Ca2Ag4Zn3Sn (space group P-4m2, No. 115) was studied in ML-r2SCAN meta-GGA, where its reflectance at 450 nm equals 71.3 %.
Ti2ZrAgN (space group P4/mmm, No. 123) was studied in ML-r2SCAN meta-GGA, where its reflectance at 450 nm equals 50.7 %.